Calculated results with some random noise added

Au migration by the interstitial mechanism in ZnSe in F-43m (zinc-blende, charge +1) was studied in approximate DFT-r2SCAN, where its Em (3D) equals 0.35 eV.
Within approximate DFT-HSE06, Sn migration by the interstitial mechanism in BN in P63/mmc (hexagonal, charge +2) is found to have a barrier to migration along the (0 0 1) plane of 0.24 eV.
Within approximate DFT-r2SCAN, interstitial Sb diffusion in gallium arsenide in F-43m (zinc-blende, 1+ charge state) is found to have an Em (3D) of 0.97 eV.
Interstitial H diffusion in magnesium oxide in Fm-3m (rock-salt, 1- charge state) was studied in approximate DFT-HSE06, where its Em (3D) equals 0.78 eV.
Within approximate DFT-HSE06, interstitial Sb diffusion in gallium nitride in P63mc (wurtzite, 3+ charge state) (remark: In r2SCAN another form that isn't compact lies up to 0.1 eV below the one that the barrier counts from) is found to have a barrier to migration along the (0 0 1) plane of 2.11 eV.
Within approximate DFT-r2SCAN, Vac_Zn-mediated In_Zn diffusion in zinc oxide in P63mc (wurtzite, 1- charge state) is found to have a barrier to migration along the (0 0 1) plane of 1.33 eV.
Within approximate DFT-HSE06, Hf migration by the interstitial mechanism in La2O3 in P-3m1 (hexagonal, charge +4) is found to have a barrier to migration along the (0 0 1) plane of 1.39 eV.
Interstitial Mn diffusion in zirconium silicate in I41/amd (zircon-type, 3+ charge state, unpaired electrons: 4) was studied in approximate DFT-r2SCAN, where its migration barrier along [0 0 1] equals 0.45 eV.
Within approximate DFT-r2SCAN, He migration by the interstitial mechanism in Ti in P63/mmc (hcp) is found to have an Em (3D) of 0.67 eV.
Si migration by the interstitial mechanism in GeO2 in P3121 (α-quartz, charge 0) was studied in approximate DFT-HSE06 (remark: r2SCAN's barrier changed by +0.45 eV from the smaller supercell to the larger, so it may not be converged in the cell's size; In r2SCAN a form with the displaced host atom further from the guest, or the host further rearranged, lies up to 0.1 eV below the lowest compact form; At the highest saddle the closed shell isn't the lowest electronic state), where its Em (3D) equals 3.5 eV.
Within approximate DFT-r2SCAN, Vac_Ti-mediated Zr_Ti diffusion in titanium dioxide in P42/mnm (rutile, 4- charge state) is found to have a migration barrier along [0 0 1] of 1.95 eV.
Within approximate DFT-HSE06, Vac_Cd-mediated Sc_Cd diffusion in cadmium telluride in F-43m (zinc-blende, 1- charge state) is found to have an Em (3D) of 1.44 eV.
Interstitial Br diffusion in lanthanum aluminate in R-3c (rhombohedral, 1- charge state) was studied in approximate DFT-r2SCAN, where its Em (3D) equals 1.48 eV.
Interstitial W diffusion in zinc telluride in F-43m (zinc-blende, neutral charge state, unpaired electrons: 4) was studied in approximate DFT-r2SCAN (remark: The search reached its limit of time before it had tried every likely hop, so a lower path is likelier than usual), where its Em (3D) equals 1.07 eV.
Interstitial Fe diffusion in alumina in R-3c (corundum, 2+ charge state) was studied in approximate DFT-r2SCAN (remark: At the highest saddle the closed shell isn't the lowest electronic state; If the spin changes on the way, to 4 unpaired electrons, the barrier in r2SCAN could be as low as 3.06 eV; If the spin changes on the way, to 4 unpaired electrons, the barrier in HSE06 could be as low as 2.54 eV; If the spin changes on the way, to 2 unpaired electrons, the barrier in r2SCAN in the smaller cell could be as low as 3.61 eV), where its migration barrier along [0 0 1] equals 4.83 eV.
Interstitial Cu diffusion in ordered Si0.5Ge0.5 in F-43m (ordered zinc-blende, 1+ charge state) was studied in approximate DFT-HSE06 (remark: The lowest form's or the saddle's largest moves, in the smaller cell and then in HSE06, add up to over 0.8 Å, so HSE06's value is less sure), where its Em (3D) equals 0.17 eV.